Learned estimates of DFT results for real and hypothetical materials.

Compound; Method; Remark; Reversible work per unit area to separate the interface into two free surfaces [J/m^2]
Al(001)/monoclinic tungsten trioxide-type WO3(010) interface; ML-r2SCAN+rVV10; this method failed a lab check; 1.49
CuPd(110)/CuAl2-type W2B(101) interface; ML-r2SCAN+rVV10; this method failed a lab check; 4.38
RuAl(110)/M′-fergusonite-type YTaO4(−111) interface; ML-r2SCAN+rVV10; this method failed a lab check; 1.21
RuAl(110)/anti-rutile-type Ti2N(110) interface; ML-r2SCAN+rVV10; this method failed a lab check; 3.69